Surrogate-model predictions

Ge(111) grown on Sr2NI(0001) / ML-estimated r²SCAN+rVV10 / separation work: 0.48 J/m2